These calculated values have been blurred a little, so none is exact.

Q: What is the approximate DFT-HSE06 migration energy barrier along the [0 0 1] direction for vacancy-assisted diffusion of substitutional gallium on tin sites in SnO2 (P42/mnm, tetragonal, rutile, 5- charge state) (remark: r2SCAN's barrier changed by -0.32 eV from the smaller supercell to the larger, so it may not be converged in the cell's size; The guest and the vacancy have formal charges of one sign, so they may repel, and be kept together only by the definition)? A: 2.0 eV.
For interstitial calcium (Ca_{i}) diffusion in ZnO (2+ charge state) (remark: In r2SCAN a form with the displaced host atom further from the guest, or the host further rearranged, lies up to 0.3 eV below the lowest compact form), we find the approximate DFT-HSE06 migration barrier in the (0 0 1) plane to be about 0.46 eV.
For the 3D migration barrier for N migration by the vacancy mechanism in GaAs (F-43m, zinc-blende, on As's site, paired with a vacancy of As, charge +1), the approximate DFT-HSE06 value is about 2.2 eV.
Based on approximate DFT-r2SCAN, the migration barrier in the (0 0 1) plane for interstitial nickel (Ni_{i}) diffusion in GaN (2+ charge state, unpaired electrons: 2) is estimated at 1.2 eV.
At the approximate DFT-HSE06 level, the 3D migration barrier for vacancy-assisted diffusion of substitutional carbon on oxygen sites in Sc2O3 (Ia-3, cubic, bixbyite, neutral charge state) is 2.87 eV.
The approximate DFT-HSE06 prediction for the 3D migration barrier of interstitial phosphorus (P_{i}) diffusion in GeO2 (P42/mnm, tetragonal, rutile, 3+ charge state) is 3.3 eV.
Here the 3D migration barrier for Au migration by the interstitial mechanism in C (Fd-3m, diamond-cubic, charge +1) is given by approximate DFT-HSE06 as 5.2 eV.
For interstitial chromium (Cr_{i}) diffusion in TiO2 (I41/amd, tetragonal, anatase, 3+ charge state, unpaired electrons: 3), we find the approximate DFT-r2SCAN 3D migration barrier to be 1.17 eV.
Q: What is the approximate DFT-HSE06 3D migration barrier for interstitial fluorine (F_{i}) diffusion in ZnS (F-43m, cubic, zinc-blende, 1- charge state)? A: 1.25 eV.
System: interstitial fluorine (F_{i}) diffusion in MgO (1+ charge state) (remark: At the highest saddle the closed shell isn't the lowest electronic state); functional: approximate DFT-HSE06; 3D migration barrier: about 2.9 eV.
Here the 3D migration barrier for vacancy-assisted diffusion of substitutional fluorine on oxygen sites in SnO2 (P42/mnm, tetragonal, rutile, 3+ charge state) (remark: The guest and the vacancy have formal charges of one sign, so they may repel, and be kept together only by the definition) is given by approximate DFT-HSE06 as about 1.78 eV.
